Estimated by a model fitted to DFT

Hf0.5Zr0.5O2 in hafnia's polar orthorhombic form, with Hf and Zr in alternate (001) planes, Ge_Zr-Sr_Hf pair; ML-estimated HSE06; pair binding energy for a Fermi level at mid-gap 0.49 eV
4H-SiC, first-neighbour pair formed by an interstitial Ni atom and an empty Si lattice site; surrogate HSE06 (remark: shallow levels aren't counted); 0/-1 ionization level above the VBM 1.5 eV
C in Fd-3m, complex of Te replacing a C atom and a missing C atom; ML-estimated HSE06 (remark: shallow levels aren't counted); thermodynamic -1/-2 level above the valence band 4.71 eV
α-Al2O3 in R-3c, Ag_Al-Ti_Al pair; ML-estimated HSE06 (remark: shallow levels aren't counted); transition level above valence band (+1/0) 0.88 eV
bulk 2H-MoS2, vacancy of S next to interstitial Cr; ML-estimated HSE06; complex binding energy for total charge 0 2.42 eV
tetragonal ZrO2, diffusing As interstitials [-1]; estimated HSE06; migration barrier 0.9 eV
wurtzite AlN, single As atom replacing Al as a nearest neighbour of substitutional C on the N site; ML-predicted HSE06; neutral binding energy 3.23 eV
silicon, first-neighbour pair formed by the Si interstitial and a single Fe interstitial; ML-HSE06 (remark: shallow levels aren't counted); transition level above valence band (+2/+1) 0.15 eV
bulk hexagonal BN, Nb_B-Sb_B pair; ML-predicted HSE06; energy released by the reaction Nb_B(-1) + Sb_B(-1) → Nb_B–Sb_B(-2) 1.49 eV
rock-salt MgO, Li_Mg-Ni_i complex; surrogate HSE06; binding energy (positive if they attract) (Li_Mg(-1) + Ni_i(0) → Li_Mg–Ni_i(-1)) 0.4 eV
baddeleyite-type HfO2, substitutional N on the O site with a single Ni interstitial as its nearest neighbour; estimated HSE06; fixed-charge binding energy for N_O(+2) + Ni_i(+2) → N_O–Ni_i(+4) -0.44 eV
α-quartz SiO2, Si vacancy in the first coordination shell of one F atom in an interstitial position; ML-estimated HSE06 (remark: shallow levels aren't counted); -3/-5 thermodynamic level below the CBM 1.51 eV
wurtzite GaN in P63mc, C_Ga-W_Ga complex; ML-HSE06; binding energy with the Fermi level at mid-gap 0.16 eV
β-Ga2O3, substitutional Al on the Ga site adjacent to N at a site normally held by O; surrogate HSE06; charge-conserving binding energy for Al_Ga(0) + N_O(+4) + h⁺ → Al_Ga–N_O(+5) -0.53 eV